Surrogate-model predictions

1. Cr3C2(001) [Pnma]/Ta3N5(001) [Cmcm] interface: ML-r²SCAN+rVV10 (remark: this method failed a lab check: work of separation) ideal work of separation 3.36 J/m^2
2. V2AlC(0001) [P63/mmc]/Ba5Ta4O15(0001) [P-3m1] interface: ML-r²SCAN+rVV10 (remark: this method failed a lab check: work of separation) ideal work of separation 1.64 J/m^2
3. CaO2(001) [I4/mmm]/CsF(100) [Fm-3m] interface: ML-r²SCAN+rVV10 ideal work of separation 0.36 J/m^2
4. Ti3AlN(100) [Pm-3m]/Y6WO12(11-20) [R-3] interface: ML-r²SCAN+rVV10 (remark: this method failed a lab check: work of separation) ideal work of separation 1.6 J/m^2
5. Im-3m Mo(110) on P63/mmc Zr(0001): ML-r²SCAN+rVV10 ideal work of separation 4.47 J/m^2
6. Hf5Al3N(10-11) [P63/mcm]/NiAl(110) [Pm-3m] interface: ML-r²SCAN+rVV10 ideal work of separation 3.07 J/m^2
7. Ti8C5(01-15) [R-3m]/Tm(0001) [P63/mmc] interface: ML-r²SCAN+rVV10 ideal work of separation 3.14 J/m^2
8. NdSF(001) [P4/nmm]/BaS(100) [Fm-3m] interface: ML-r²SCAN+rVV10 ideal work of separation 0.43 J/m^2
9. Sr2Ge(100) [Pnma]/HfO2(001) [Pbca] interface: ML-r²SCAN+rVV10 ideal work of separation 1.21 J/m^2
10. Ti2C(100) [Fd-3m]/BaZrO3(100) [Pm-3m] interface: ML-r²SCAN+rVV10 (remark: this method failed a lab check: work of separation) ideal work of separation 2.89 J/m^2
11. Ti4O5(001) [I4/m]/BaCl2(100) [Pnma] interface: ML-r²SCAN+rVV10 (remark: this method failed a lab check: work of separation) ideal work of separation 0.61 J/m^2
12. SnO2(100) [P42/mnm]/Cs2PtC2(11-20) [P-3m1] interface: ML-r²SCAN+rVV10 ideal work of separation 0.91 J/m^2
13. Nb(100) [Im-3m]/BP(110) [F-43m] interface: ML-r²SCAN+rVV10 (remark: this method failed a lab check: work of separation) ideal work of separation 3.3 J/m^2
14. Cmcm Hf3AlN(021) on P42/mnm MoO2(100): ML-r²SCAN+rVV10 ideal work of separation 3.18 J/m^2
15. BaSb2O6(11-20) [P-31m]/SrAl4O7(100) [C2/c] interface: ML-r²SCAN+rVV10 ideal work of separation 1.57 J/m^2
16. LuNbO4(110) [C2/c]/SnO2(110) [P42/mnm] interface: ML-r²SCAN+rVV10 ideal work of separation 1.17 J/m^2
17. NbRu(101) [P4/mmm]/InAs(100) [F-43m] interface: ML-r²SCAN+rVV10 (remark: this method failed a lab check: work of separation) ideal work of separation 2.66 J/m^2
18. LaPd3(100) [Pm-3m]/TiO2(100) [P42/mnm] interface: ML-r²SCAN+rVV10 (remark: this method failed a lab check: work of separation) ideal work of separation 1.49 J/m^2
19. Fd-3m Bi2Ru2O7(111) on R-3m BaNiF6(11-20): ML-r²SCAN+rVV10 (remark: this method failed a lab check: work of separation) ideal work of separation 1.64 J/m^2
20. Li2Se(111) [Fm-3m]/ZrO2(100) [P42/nmc] interface: ML-r²SCAN+rVV10 ideal work of separation 1.25 J/m^2
21. Mo3Ga(100) [Pm-3n]/TiSi2(010) [Cmcm] interface: ML-r²SCAN+rVV10 ideal work of separation 4.77 J/m^2
22. InS(010) [Pnnm]/CuInTe2(110) [I-42d] interface: ML-r²SCAN+rVV10 ideal work of separation 0.68 J/m^2
23. Fm-3m NdSb(100) on Pnma IrSi(101): ML-r²SCAN+rVV10 ideal work of separation 1.84 J/m^2
24. LaMg(100) [Pm-3m]/ZrSiSe(001) [P4/nmm] interface: ML-r²SCAN+rVV10 ideal work of separation 1.6 J/m^2